Approximate values: calculated results with some random noise added.

Approximate r²SCAN+rVV10 puts the work of interfacial separation for CrBr<sub>3</sub>(0001) on top of t-ZrO<sub>2</sub>(101) at 0.6 J/m^2.
The entry for MgV<sub>2</sub>O<sub>6</sub>(001) deposited on HfSe<sub>2</sub>(0001) records the approximate r²SCAN+rVV10 with HSE06 band edges barrier height for holes going from MgV<sub>2</sub>O<sub>6</sub> to HfSe<sub>2</sub> as about -1.6 eV.
At the approximate r2SCAN meta-GGA level, the lowest calculated energy vs. the NN pair (charge +2, separation 3.36 Å) for the complex formed by F replacing O and F replacing O in zircon-type HfSiO<sub>4</sub> is about -0.1 eV.
In this work, the 3D migration barrier for interstitial Al (Al<sub>i</sub>) diffusion in 3C-SiC (triply positive) at the approximate HSE06 hybrid DFT level is about 3.21 eV.
If you need the binding energy (energy cost of separating the pair) for p-type limit, E<sub>F</sub> = E<sub>v</sub> for Te on P's site next to Te on P's site in zinc-blende GaP (F-43m), approximate HSE06 hybrid DFT gives about -0.58 eV.
According to approximate HSE06 hybrid DFT, the (+1/0) thermodynamic transition level below the conduction band edge for the complex formed by Zn replacing In and Ga replacing In in bixbyite In<sub>2</sub>O<sub>3</sub> (remark: the host may rearrange around Ga_In–Zn_In(+1)) equals 1.97 eV.
